Q: What does ML-r2SCAN+rVV10 give for Pd(111) (Fm-3m) deposited on Cs2PtCl6(110) (Fm-3m), coincidence cell 3 (remark: this method failed a lab check)?
A: The work of separation is 0.67 J m-2.

Q: What does ML-r2SCAN+rVV10 give for Pm-3n Nb3Pt(100) on P63/mmc Li3P(10-10) (remark: this method failed a lab check)?
A: The work of separation is 1.92 J m-2.

Q: What does ML-r2SCAN+rVV10 give for ZnSnP2(100) (I-42d) deposited on RuSb2(110) (Pnnm) (remark: this method failed a lab check)?
A: The work of separation is 1.18 J m-2.

Q: What does ML-r2SCAN+rVV10 give for Pna21 ZnGeN2(010) on F-43m SiC(110) (remark: this method failed a lab check)?
A: The work of separation is 3.26 J m-2.

Task: estimate the ML-r2SCAN+rVV10 result for CuBr(110) (F-43m) deposited on HgCdTe2(001) (P-4m2) [zincblende (100)] (remark: this method failed a lab check).
Answer: work of separation 0.26 J m-2

Task: estimate the ML-r2SCAN+rVV10 result for Ta3AlC2(0001) (P6_3/mmc) deposited on Li2S(111) (Fm-3m) (remark: this method failed a lab check).
Answer: work of separation 0.85 J m-2

Task: estimate the ML-r2SCAN+rVV10 result for Ti2AlN(0001) (P6_3/mmc) deposited on SrGeTeO6(11-20) (P312) (remark: this method failed a lab check).
Answer: work of separation 5.71 J m-2

Task: estimate the ML-r2SCAN+rVV10 result for Zr9S2(001) (I4_1/amd) deposited on TaB2(10-11) (P6/mmm) (remark: this method failed a lab check).
Answer: work of separation 3.83 J m-2